Estimates, from a fitted model

Columns: ML-estimated elastic constant C44 [GPa]; ML-estimated Young's modulus [GPa]; ML-estimated Debye temperature Θ_D [kelvin]; ML-estimated melting point T_m [K]; ML-estimated bulk modulus [GPa]
Tm2SiNi2, 48.0 120 280 1548 107
K0.7Cs0.3CaF3, 21.5 69 380 1346 50.1
Ga0.95Cr0.05S, 13.2 56 260 1307 37.1
Fe0.18Ni0.82, 125 220 450 1618 184
NbGaSi2Ag6O11, 24.9 70 280 1231 95
Zr0.99Cr0.01O1.9901, 88 250 590 2837 180
Ca3Lu2Ta2O11, 83 210 440 2511 147
Sc0.9Al0.1Si1.67, 75 170 570 1527 99
Cr0.1V0.9, 34.9 120 410 1955 168
YPb10Mo2, 20.5 53 130 855 52
In4SiPt5, 47.5 140 230 1405 154
MgScGe, 59 130 420 1698 75
Mo3As7, 98 220 410 1648 153
YbZr12, 34.8 90 250 1667 85
LiBrO3, 18.0 48 320 567 30.4
Nb2Ni, 73 200 360 1752 203